{"formula": "Al₃Zn₉Fe₂Ni₁₄", "sg": "Pmm2", "xc": "ML-r2SCAN", "cV(298 K) [J/g·K]": 0.40}
{"formula": "Hf2GeO6", "sg": "P-1", "xc": "ML-r2SCAN", "cV(298 K) [J/g·K]": 0.32}